{"formula": "Sr15ZnIn16O40", "sg": "P1", "xc": "ML-DFT-r2SCAN", "hole effective mass [m_0]": 1.8}
{"formula": "SeOCl4", "sg": "I4/m", "xc": "ML-r²SCAN+rVV10", "hole effective mass [m_0]": 4}
{"formula": "Al2Cd3Ge3TeO13", "sg": "P4/nmm", "xc": "ML-DFT-r2SCAN", "hole effective mass [m_0]": 5}
{"formula": "Ra3Ag6Se4S2", "sg": "Cmc21", "xc": "ML-DFT-r2SCAN", "hole effective mass [m_0]": 0.9}